Formula	Functional	Remark	Hole barrier from the first layer into the second [eV]
β-Al0.75Ga1.25O3/β-Al0.25In0.25Ga1.5O3 on β-Al1.25Ga0.75O3(001)	an ML model of a dielectric-dependent hybrid+SOC	this method failed a lab check	-0.14
junction between PbGe$_{0.75}$Zr$_{0.25}$O$_{3}$ and KTaO$_{3}$, strained to SrTiO$_{3}$ (001)	an ML model of a dielectric-dependent hybrid+SOC	this method failed a lab check	0.96
junction between β-In$_{0.25}$Al$_{0.75}$GaO$_{3}$ and β-Ga$_{1.25}$Al$_{0.75}$O$_{3}$, strained to β-Al$_{1.25}$In$_{0.5}$Ga$_{0.25}$O$_{3}$ (010)	an ML model of a dielectric-dependent hybrid+SOC	this method failed a lab check	-0.01
junction between PbTiO$_{3}$ and Y$_{0.5}$La$_{0.5}$ScO$_{3}$, strained to LaAl$_{0.5}$Sc$_{0.5}$O$_{3}$ (001)	an ML model of a dielectric-dependent hybrid+SOC	this method failed a lab check	1.15
junction between β-Ga$_{1.25}$Al$_{0.75}$O$_{3}$ and β-Ga$_{0.5}$Al$_{1.5}$O$_{3}$, strained to β-Al$_{1.25}$Ga$_{0.75}$O$_{3}$ (001)	an ML model of a dielectric-dependent hybrid+SOC	this method failed a lab check	0.22
junction between BaTi$_{0.25}$Hf$_{0.75}$O$_{3}$ and LaScO$_{3}$, strained to LaSc$_{0.25}$In$_{0.75}$O$_{3}$ (001)	an ML model of a dielectric-dependent hybrid+SOC	this method failed a lab check	-0.12
junction between β-Al$_{0.25}$In$_{0.25}$Ga$_{1.5}$O$_{3}$ and β-Ga$_{1.75}$In$_{0.25}$O$_{3}$, strained to β-Al$_{1.5}$In$_{0.5}$O$_{3}$ (010)	an ML model of a dielectric-dependent hybrid+SOC	this method failed a lab check	0.05
PbTiO3/PbSn0.5Ti0.5O3 on LaGaO3(001)	an ML model of a dielectric-dependent hybrid+SOC	this method failed a lab check	0.27